Surrogate-model predictions

Q: What does surrogate r²SCAN+rVV10 give for Pt(100) deposited on Bi₂O₃(010) (remark: this method failed a lab check: work of separation)?
A: The interface separation energy is 1.1 J m⁻².

Task: estimate the surrogate r²SCAN+rVV10 result for Pm-3m ZrRh3(100) on Pbca PdS2(001) (remark: this method failed a lab check: work of separation).
Answer: interface separation energy 2.45 J m⁻²

Task: estimate the surrogate r²SCAN+rVV10 result for NiGe(001) deposited on GaP(110) (remark: this method failed a lab check: work of separation).
Answer: interface separation energy 1.23 J m⁻²

Q: What does surrogate r²SCAN+rVV10 give for Ca(001) on Ta-ended Ta2B(001) (CuAl2 structure) (remark: this method has passed no lab check, and failed one on pairs that react)?
A: The work of interfacial separation per unit area is 2.05 J m⁻².

Q: What does surrogate r²SCAN+rVV10 give for ScN(100) deposited on CuScO₂(101̄0)?
A: The interface separation energy is 1.26 J m⁻².

Task: estimate the surrogate r²SCAN+rVV10 result for Ta(110) deposited on Y₂Si₂O₇(110) (remark: this method failed a lab check: work of separation).
Answer: interface separation energy 1.58 J m⁻²

Task: estimate the surrogate r²SCAN+rVV10 result for Ta(100) deposited on NbAs(001).
Answer: interface separation energy 4.66 J m⁻²

Q: What does surrogate r²SCAN+rVV10 give for InS(010) deposited on AgCuS(001)?
A: The interface separation energy is 0.96 J m⁻².

Q: What does surrogate r²SCAN+rVV10 give for cubic GaN(110) deposited on LuN(100)?
A: The interface separation energy is 1.18 J m⁻².

Q: What does surrogate r²SCAN+rVV10 give for Ni₂Ge(001) deposited on In₄Sn₃O₁₂(001) (remark: this method failed a lab check: work of separation)?
A: The interface separation energy is 1.81 J m⁻².

Q: What does surrogate r²SCAN+rVV10 give for I4/mmm TiAl3(101) on F-43m TmNiSb(110) (remark: this method failed a lab check: work of separation)?
A: The interface separation energy is 2.53 J m⁻².

Task: estimate the surrogate r²SCAN+rVV10 result for Au(001) on Ta2Si(101) (CuAl2 structure) (remark: this method has passed no lab check, and failed one on pairs that react).
Answer: work of interfacial separation per unit area 3.27 J m⁻²

Q: What does surrogate r²SCAN+rVV10 give for VRh₃(100) deposited on CaS(100) (remark: this method failed a lab check: work of separation)?
A: The interface separation energy is 1.38 J m⁻².

Task: estimate the surrogate r²SCAN+rVV10 result for NdPt₂(110) deposited on Ni₃C(101̄4).
Answer: interface separation energy 3.57 J m⁻²

Task: estimate the surrogate r²SCAN+rVV10 result for ScPt(110) deposited on Y₄C₅(010).
Answer: interface separation energy 2.52 J m⁻²

Task: estimate the surrogate r²SCAN+rVV10 result for Pnma Co2Si(100) on I4/mmm MoSi2(001).
Answer: interface separation energy 5.1 J m⁻²

Q: What does surrogate r²SCAN+rVV10 give for Mo₂C(101) deposited on Fe(111)?
A: The interface separation energy is 4.56 J m⁻².

Task: estimate the surrogate r²SCAN+rVV10 result for P63/mmc Pt2B(10-10) on P42/mnm Ti2N(110).
Answer: interface separation energy 5.4 J m⁻²

Task: estimate the surrogate r²SCAN+rVV10 result for HfB₂(101̄1) deposited on hexagonal MoTe₂(0001) (remark: this method failed a lab check: work of separation).
Answer: interface separation energy 0.73 J m⁻²

Task: estimate the surrogate r²SCAN+rVV10 result for Fd-3m LiZn(100) on P4/nmm CaHI(001) (remark: this method failed a lab check: work of separation).
Answer: interface separation energy 0.26 J m⁻²

Task: estimate the surrogate r²SCAN+rVV10 result for LaRu₂(110) deposited on Zr₅Si₃(101̄0).
Answer: interface separation energy 4.74 J m⁻²

Q: What does surrogate r²SCAN+rVV10 give for Nb₃B₄(001) deposited on Li₂PdO₂(011) (remark: this method failed a lab check: work of separation)?
A: The interface separation energy is 3.18 J m⁻².

Q: What does surrogate r²SCAN+rVV10 give for HfW₂(111) deposited on Nb(110)?
A: The interface separation energy is 5.75 J m⁻².

Task: estimate the surrogate r²SCAN+rVV10 result for P-3m1 PdTe2(0001) on Fm-3m MgO(100) (remark: this method failed a lab check: work of separation).
Answer: interface separation energy 0.41 J m⁻²